Machine-learning estimates, not calculations

## polar orthorhombic hafnia [Pca2_1, #29], substitutional bromine on the oxygen site complexed with substitutional sodium on the hafnium site
ML-predicted hybrid DFT (HSE06) results
pair binding energy ((Br_O–Na_Hf)^0 formed from Br_O^+ + Na_Hf^-, positive if bound): 1.81 eV

## diamond cubic Si [Fd-3m], Sb on Si's site next to interstitial Cu
surrogate hybrid DFT (HSE06) results
pair binding energy (Fermi energy at the conduction band edge, positive if bound): 0.25 eV